Estimates, from a fitted model

For each compound: ML-estimated θ_D [kelvins]; ML-estimated heat of formation [eV/atom]; ML-estimated volume per atom [Å³]; ML-estimated highest phonon frequency [meV]
KP5 | 230 -0.26 25 71
Mn2CuC | 420 -0.02 11.0 83
YFe4As12 | 430 -0.37 16.7 40
Te2Pt0.6Au0.4 | 190 -0.20 26 21
NaTi3Ag5Se9 | 190 -0.76 22 36
W5SiLa2 | 250 -0.12 19.6 47
Sb20Mo4S | 240 -0.06 25 32
CdPt2Au11 | 170 -0.03 16.7 20
YAg2 | 250 -0.29 21 21
GaCo2Ge2 | 400 -0.22 13.7 40
Ca2Cd4Ge3As8 | 230 -0.37 24 35
Ni6Mo6B | 500 -0.16 12.4 56
HfZrTiPtV | 270 -0.55 18.0 37
Nb0.87Mo0.13B2 | 840 -0.70 9.0 100
SFRO | 400 -2.4 12.3 89
Cu3SbTe4 | 210 -0.12 27 23
EuIr2 | 220 -0.58 18.3 23
Zn3Al2Ge6O18 | 500 -2.2 12.4 120
ErCoGe2 | 290 -0.63 17.2 35
MnCuSiAg9Au21 | 170 -0.05 16.8 25
Sb0.9As0.1 | 200 -0.04 29 21
Rb2Ag2GeTe4 | 140 -0.54 33 28
Zr2Ni0.71Fe0.29 | 230 -0.31 18.7 26